orthorhombic N2O3Ti3 (Cmcm) by ML-r2SCAN+rVV10 => electron effective mass 1.21 mₑ
rhombohedral CdMg7Na8S4Se8 (R-3m) by ML-r2SCAN+rVV10 => electron effective mass 0.32 mₑ
LiNpF6 (Fm-3m) by ML-r²SCAN => electron effective mass 30 mₑ
monoclinic Ag2F9U (P2_1/m) by ML-r2SCAN+U => electron effective mass 5.1 mₑ
orthorhombic BiLiS4U (Imma) by ML-r2SCAN+rVV10 => electron effective mass 8.3 mₑ
triclinic CdH12N10O16S2 (P-1) by ML-r2SCAN+rVV10 => electron effective mass 19.6 mₑ
trigonal CsF6RbRh (P3m1) by ML-r²SCAN => electron effective mass 26.3 mₑ
trigonal AuCaGe8LuS11Te2 (P3m1) by ML-r²SCAN => electron effective mass 0.39 mₑ
Tl2SrNb2O7 (I4/mmm) by ML-r²SCAN => electron effective mass 0.50 mₑ
hexagonal LiNiBO3 (lithium nickel borate) (P-6) by ML-r2SCAN+U => electron effective mass 10.6 mₑ
BaB12H12 (P31c) by ML-r²SCAN => electron effective mass 0.97 mₑ
Ac2LaAl3H18 (Cc) by ML-r²SCAN => electron effective mass 1.71 mₑ
C24H22Cl2Br4O6 (P-1) by ML-r2SCAN+rVV10 => electron effective mass 7.0 mₑ
monoclinic CuO14Ta4V2 (P2_1/c) by ML-r2SCAN+U => electron effective mass 5.2 mₑ
orthorhombic Al5As3Te3 (Pmm2) by ML-r2SCAN+rVV10 => electron effective mass 0.36 mₑ
orthorhombic Ca3I2S2 (Imma) by ML-r2SCAN+rVV10 => electron effective mass 0.61 mₑ
MgO2 (C2/m) by ML-r2SCAN+U+rVV10 => electron effective mass 1.32 mₑ
orthorhombic FeMg10Mn3O28Si7 (Cmm2) by ML-r2SCAN+U => electron effective mass 4.6 mₑ
orthorhombic CrGa2ScSe6 (Immm) by ML-r²SCAN => electron effective mass 0.70 mₑ
SiSF2 (P21) by ML-r2SCAN+rVV10 => electron effective mass 0.84 mₑ
RaSr2Al2N4 (C2/m) by ML-r2SCAN+rVV10 => electron effective mass 0.45 mₑ
Mo3OS5 (Cm) by ML-r2SCAN, without spin-orbit coupling, over all directions => electron effective mass 1.12 mₑ
triclinic Cr2Cs2Gd5Li3O16 (P-1) by ML-r²SCAN => electron effective mass 17.3 mₑ
tetragonal Ba2NpSe6 (P4_2/nmc) by ML-r2SCAN+rVV10 => electron effective mass 2.16 mₑ